# Values estimated by a neural network for possibly hypothetical materials (not simulated directly)

When CoFeSi2 (P4/mmm) is calculated with ML-r²SCAN, the ρλ along the worst axis is 16.0 ×10⁻¹⁶ Ω m².